| crystal | space group | case | functional | remark | result |
|---|---|---|---|---|---|
| orthorhombic BeSe2Zn | Pna21, #33 | - | ML-r2SCAN+rVV10 | - | G 41 GPa |
| orthorhombic AlPd2Pt(201) | Cmmm, #65 | - | ML-r2SCAN | - | surface energy per unit area 1.7 J/m² |
| orthorhombic AlFeO3(012) | Pcca, #54 | from the bulk band edges | ML-HSE06 | - | ionisation energy 8.1 eV |
| P-3m1 BaMg2Sb2(10-11) on Fm-3m Rb2PtCl6(111) | - | - | ML-r2SCAN+rVV10 | this method failed a lab check | work of separation per unit area 0.5 J/m² |
| glassy SiCaZrOxNy (Si:Ca:Zr = 69:21:10, O:N = 56:44) | - | - | ML-r2SCAN+rVV10 | a learned potential made the glass | mass density ρm 3.1 g/cm³ |
| monoclinic AsBaSe3 | P21/c, #14 | Sb-for-Se substitution, in the growth that favours it most | ML-r2SCAN+rVV10 with HSE06 band edges | further charges may be stable | E_form (EF at midgap) 2.1 eV |
| orthorhombic AlN4TaTi(210) | Pmc21, #26 | - | ML-r2SCAN | - | surface energy per unit area 1.6 J/m² |
| glassy Hf0.7Mg0.15Ga0.08Ca0.07O1.74 | - | - | ML-r2SCAN+rVV10 | a learned potential made the glass | mass density ρm 8.1 g/cm³ |